Within ML-DFT-r2SCAN, orthorhombic Ti3Zn2In2 [Cmmm, no. 65] is found to have a bulk modulus K of 102 GPa.
Within ML-r2SCAN+rVV10, C16H14CaO8 [C2/c] is found to have a bulk modulus K of 21.0 GPa.
monoclinic Ti3VP8 [Pm, no. 6] was studied in ML-DFT-r2SCAN, where its bulk modulus K equals 137 GPa.
Ca3ZnSiAu4O8 [Pmc21] was studied in ML-DFT-r2SCAN, where its bulk modulus K equals 90 GPa.
trigonal H3Cl2F [P3m1, no. 156] was studied in ML-r2SCAN+rVV10, where its bulk modulus K equals 10.3 GPa.
tetragonal Ni5Mg4V6O24 [I4_122, no. 98] was studied in ML-r2SCAN+U, where its bulk modulus K equals 145 GPa.
Within ML-r2SCAN+U, orthorhombic CuBa4O5 [P2_12_12, no. 18] is found to have a bulk modulus K of 76 GPa.
Within ML-DFT-r2SCAN, Ca3Cu4Pt4 [I-43m] is found to have a bulk modulus K of 111 GPa.
Within ML-r2SCAN+rVV10, orthorhombic Cs2RbInBiAs [Ima2, no. 46] is found to have a bulk modulus K of 14.1 GPa.
Within ML-DFT-r2SCAN, monoclinic MnPt15B16 [Cm, no. 8] is found to have a bulk modulus K of 212 GPa.
Within ML-DFT-r2SCAN, orthorhombic AuPo2Te3 [Cmcm, no. 63] is found to have a bulk modulus K of 46.2 GPa.
Within ML-DFT-r2SCAN, cubic Mg3PdPt2Ga3 [F-43m, no. 216] is found to have a bulk modulus K of 108 GPa.
Within ML-DFT-r2SCAN, orthorhombic Sr2Rh12Sn7 [Pnna, no. 52] is found to have a bulk modulus K of 139 GPa.
orthorhombic Ca3Co [Pnma, no. 62] was studied in ML-DFT-r2SCAN, where its bulk modulus K equals 23.1 GPa.
Within ML-DFT-r2SCAN, monoclinic Sc4GeTe3 [P2/c, no. 13] is found to have a bulk modulus K of 67 GPa.
ZnRh2SiS6 [P41212] was studied in ML-r2SCAN+rVV10, where its bulk modulus K equals 113 GPa.
Within ML-DFT-r2SCAN, monoclinic YFe8Si2GeC [Cm, no. 8] is found to have a bulk modulus K of 147 GPa.
monoclinic KAc2SbO6 [P2_1/c, no. 14] was studied in ML-DFT-r2SCAN, where its bulk modulus K equals 94 GPa.
Within ML-DFT-r2SCAN, rhombohedral Ta9Co [R-3m, no. 166] is found to have a bulk modulus K of 200 GPa.
Within ML-DFT-r2SCAN, rhombohedral Ag7ZnF12 [R-3, no. 148] is found to have a bulk modulus K of 57 GPa.
rhombohedral NiZn3As8 [R-3, no. 148] was studied in ML-DFT-r2SCAN, where its bulk modulus K equals 75 GPa.
Within ML-DFT-r2SCAN, cubic CoBe2Ge [Fm-3m, no. 225] is found to have a bulk modulus K of 155 GPa.
trigonal Re8RuPt [P-3m1, no. 164] was studied in ML-DFT-r2SCAN, where its bulk modulus K equals 360 GPa.
Within ML-DFT-r2SCAN, orthorhombic MgCu2Zn10 [Fmmm, no. 69] is found to have a bulk modulus K of 96 GPa.